Estimates from a network trained on simulations for real and hypothetical materials:

crystal	symmetry	system	theory	remark	result
SnSeS	No. 156	Al_{Sn} defect	ML-hybrid DFT (HSE06)	further charges may be stable	(0/−1) CTL above the VBM 0.55 eV
Hf4NiP	No. 124	-	ML-r²SCAN+rVV10	-	heat of formation -0.68 eV atom⁻¹
Lu2Si2O7	P21/c	(010) surface	ML-DFT (r2SCAN)	-	ionization potential (IP) 7.05 eV
4H-SiC with an a-Ta0.6Ga0.4O2.1 overlayer	-	-	ML-r²SCAN with hybrid band edges	a learned potential made the glass; this method failed a lab check	electron injection barrier 0.49 eV
CrSi	Pnma	(011) surface	an ML model of the study of adsorption in HSE06 (starting from r²SCAN's structures)	-	HSE06 adsorption energy of COOH -1.22 eV
non-crystalline Ge–Se–S (19 at.% Ge, 58 at.% Se and 23 at.% S)	-	-	ML-DFT (r2SCAN)	a learned potential made the glass	static dielectric constant 6.83
Sr2YbTaO6	No. 14	(010) slab, from the bulk band edges	ML-DFT (r2SCAN)	-	ionization potential (IP) 5.89 eV
CsNb3O8	No. 63	(010) slab	an ML model of the study of adsorption in HSE06 (starting from r²SCAN+rVV10's structures)	-	DFT-HSE06 adsorption energy of atomic hydrogen 0.85 eV